Machine-learning estimates, not calculations

the tetragonal Y2BiO2(101)/tetragonal PdHg(101) interface was studied in ML-r2SCAN+rVV10, where its interfacial work of separation equals 1.1 J/m2.
Within ML-r2SCAN+rVV10, a La(111)/NiGe(011) stack (remark: this method has passed no lab check, and failed one on pairs that react) is found to have an interfacial work of separation of 3.05 J/m2.
Within ML-r2SCAN+rVV10, the trigonal CaMg2Sb2(0001)/tetragonal Cu2S(101) interface is found to have an interfacial work of separation of 0.74 J/m2.
the cubic MgAu(100)/body-centered cubic Nb(110) interface was studied in ML-r2SCAN+rVV10, where its interfacial work of separation equals 3.2 J/m2.
the B1 TbTe(100)/rhombohedral B6As(0001) interface was studied in ML-r2SCAN+rVV10 (remark: this method failed a lab check: work of separation), where its interfacial work of separation equals 1.65 J/m2.
Within ML-r2SCAN+rVV10, Ibam V6Si5(110) on P-62m TaN(11-20) is found to have an interfacial work of separation of 3.07 J/m2.
the hexagonal Ti3Se4(10-10)/cubic TiRu(110) interface was studied in ML-r2SCAN+rVV10, where its interfacial work of separation equals 2.13 J/m2.
the monoclinic Ni3Sn4(001)/hexagonal Mn5Ge3(10-10) interface was studied in ML-r2SCAN+rVV10, where its interfacial work of separation equals 2.03 J/m2.
Within ML-r2SCAN+rVV10, the rhombohedral Ga2O3(01-12)/cubic Rb3AuO(110) interface is found to have an interfacial work of separation of 0.97 J/m2.
Within ML-r2SCAN+rVV10, a W(110)/RhSi(110) stack (remark: this method has passed no lab check, and failed one on pairs that react) is found to have an interfacial work of separation of 4.04 J/m2.
the hexagonal Tm(0001)/CuAu-I-type MnPt(110) interface was studied in ML-r2SCAN+rVV10, where its interfacial work of separation equals 3.64 J/m2.
the NaCl-type ThP(100)/ReO3-type UO3(100) interface was studied in ML-r2SCAN+rVV10 (remark: this method failed a lab check: work of separation), where its interfacial work of separation equals 2.15 J/m2.
P63/mmc ZrNi3(10-10) on I4/mmm In(001) was studied in ML-r2SCAN+rVV10, where its interfacial work of separation equals 2.91 J/m2.
the cubic LiZn(100)/body-centered cubic V(110) interface was studied in ML-r2SCAN+rVV10, where its interfacial work of separation equals 2.77 J/m2.
the tetragonal Ni3P(100)/body-centered cubic W(100) interface was studied in ML-r2SCAN+rVV10, where its interfacial work of separation equals 5.55 J/m2.
Within ML-r2SCAN+rVV10, the hexagonal Co(10-11)/MAX-phase V2GaC(0001) interface is found to have an interfacial work of separation of 5.28 J/m2.